# Predictions of a model fitted to DFT for known or invented materials

Calculations on non-crystalline Ge–As–Se–S (25 at.% Ge, 17 at.% As, 54 at.% Se and 4 at.% S) with ML-r²SCAN (remark: a learned potential made the glass) yield a static k value of 9.9. Calculations on non-crystalline tin silicon yttrium gallium oxide (Si/(Sn+Si+Y+Ga) = 0.23, Y/(Sn+Si+Y+Ga) = 0.1, Ga/(Sn+Si+Y+Ga) = 0.08) with ML-r²SCAN (remark: a learned potential made the glass) yield a static k value of 12.1. With ML-r²SCAN, we obtain for amorphous W51Zn41Ga8 oxide (remark: a learned potential made the glass) a static k value of 10.8. Calculations on non-crystalline In–Sb–Te (20 at.% In, 38 at.% Sb and 42 at.% Te) with ML-r²SCAN (remark: a learned potential made the glass) yield a static k value of 40.7. With ML-r²SCAN, we obtain for amorphous Al64Si36 oxynitride with 62% N (remark: a learned potential made the glass) a static k value of 9.2. With ML-r²SCAN, we obtain for non-crystalline SiBMgON (34.1 at.% Si, 1.9 at.% B, 1.9 at.% Mg, 40.4 at.% O and 21.7 at.% N) (remark: a learned potential made the glass) a static k value of 5.55. With ML-r²SCAN, we obtain for non-crystalline Sn–Ge–Se–S (48 at.% Sn, 4 at.% Ge, 37 at.% Se and 11 at.% S) (remark: a learned potential made the glass) a static k value of 30.1. With ML-r²SCAN, we obtain for non-crystalline aluminum silicon hafnium oxide (Si/(Al+Si+Hf) = 0.35, Hf/(Al+Si+Hf) = 0.3) (remark: a learned potential made the glass) a static k value of 8.9. Calculations on non-crystalline Ga-Zn-In-O (cation ratio Ga:Zn:In = 38:32:30) with ML-r²SCAN (remark: a learned potential made the glass) yield a static k value of 13.5. With ML-r²SCAN, we obtain for non-crystalline zinc gallium tin indium oxide (Ga/(Zn+Ga+Sn+In) = 0.25, Sn/(Zn+Ga+Sn+In) = 0.24, In/(Zn+Ga+Sn+In) = 0.23) (remark: a learned potential made the glass) a static k value of 14.3. With ML-r²SCAN, we obtain for non-crystalline niobium tantalum titanium oxide (Ta/(Nb+Ta+Ti) = 0.21, Ti/(Nb+Ta+Ti) = 0.14) (remark: a learned potential made the glass) a static k value of 23.7. With ML-r²SCAN, we obtain for amorphous Zr62Zn27Ge11 oxide (remark: a learned potential made the glass) a static k value of 19.7.